compound & space group & method & largest principal plasma frequency [eV] \\
\hline
Ba2SGa4Ge3 & R3m & ML-r2SCAN meta-GGA & 3.8 \\
Zr$_{2}$AuZn$_{3}$ & Fmmm, #69 & ML-r2SCAN meta-GGA & 5.4 \\
Sr6InGe5 & Cmmm & ML-r2SCAN meta-GGA & 4.3 \\
Y$_{6}$GeSi$_{2}$Te$_{3}$ & C2/m, #12 & ML-r2SCAN+rVV10 & 1.9 \\
Pt5SnSi & P4/mmm & ML-r2SCAN meta-GGA & 3.1 \\
ThCu5Ge & Pnma & ML-r2SCAN meta-GGA & 2.8 \\
EuBa$_{2}$As$_{2}$ & P$\bar{3}$m1, #164 & ML-r2SCAN+rVV10 & 0.5 \\
KYV2CuPt10 & R-3m & ML-r2SCAN meta-GGA & 3.6 \\
HfZrTa$_{2}$Zn$_{6}$In & Amm2, #38 & ML-r2SCAN meta-GGA & 3.6 \\
Y$_{8}$GaO$_{2}$ & C2/m, #12 & ML-r2SCAN meta-GGA & 2.0 \\
U$_{3}$FeSb$_{5}$ & P6$_{3}$/mcm, #193 & ML-r2SCAN meta-GGA & 3.6 \\
LaIn6Co3Pd5 & P-1 & ML-r2SCAN meta-GGA & 3.0 \\
La$_{2}$Pd$_{4}$GaAs$_{3}$ & P$\bar{4}$m2, #115 & ML-r2SCAN meta-GGA & 4.3 \\
Ti$_{4}$GeC$_{2}$S & P$\bar{6}$m2, #187 & ML-r2SCAN meta-GGA & 4.0 \\
Cu$_{2}$Ta$_{3}$O$_{6}$ & Cmc2$_{1}$, #36 & ML-r2SCAN meta-GGA & 3.0 \\
ScYSn$_{4}$ & I4/mcm, #140 & ML-r2SCAN meta-GGA & 4.1 \\
Ca6Y2Zr12GeAs3 & Fmmm & ML-r2SCAN meta-GGA & 2.3 \\
Sn$_{2}$BaS$_{4}$ & I4/mmm, #139 & ML-r2SCAN meta-GGA & 3.8 \\
La$_{2}$PtAu$_{6}$Zn & C2/m, #12 & ML-r2SCAN meta-GGA & 4.2 \\
Hf$_{2}$CuSb$_{3}$ & P$\bar{4}$m2, #115 & ML-r2SCAN meta-GGA & 4.7 \\
Ce$_{2}$SnS$_{2}$ & C2/c, #15 & ML-r2SCAN meta-GGA & 1.4 \\
Sr$_{2}$Ni$_{7}$Al$_{12}$ & P$\bar{6}$, #174 & ML-r2SCAN meta-GGA & 5.1 \\
YV14Sn4Ir5 & Cmm2 & ML-r2SCAN meta-GGA & 2.3 \\
TbPrGa$_{2}$Os$_{4}$Pd$_{2}$ & P4/mbm, #127 & ML-r2SCAN meta-GGA & 3.9 \\
La5Pt2Au2 & Cmce & ML-r2SCAN meta-GGA & 2.3 \\
BaLaAu$_{10}$ & Pmmm, #47 & ML-r2SCAN meta-GGA & 6.1 \\
TiSc2SnTe & P4/mmm & ML-r2SCAN meta-GGA & 2.2 \\
Nb$_{4}$ZrPt$_{5}$ & P4/mmm, #123 & ML-r2SCAN meta-GGA & 6.4 \\
Ru$_{8}$Zn$_{3}$ & C2/m, #12 & ML-r2SCAN meta-GGA & 4.2 \\
Hf$_{2}$CoAg & C2/m, #12 & ML-r2SCAN meta-GGA & 3.0 \\
Y$_{2}$Pt$_{4}$SeGa$_{3}$ & P$\bar{4}$m2, #115 & ML-r2SCAN meta-GGA & 4.2 \\
Mo2CuB2 & Cmmm & ML-r2SCAN meta-GGA & 5.7 \\